Surrogate-model predictions for real and hypothetical materials (not first-principles results).

1. (10$\bar{1}$0)-oriented hexagonal Ti$_{4}$InPN$_{2}$ surface (P$\bar{6}$m2, No. 187): ML-r²SCAN WF 3.83 eV
2. (010)-oriented orthorhombic SrNi$_{2}$Ge surface (Pmmn, No. 59): ML-r²SCAN WF 3.39 eV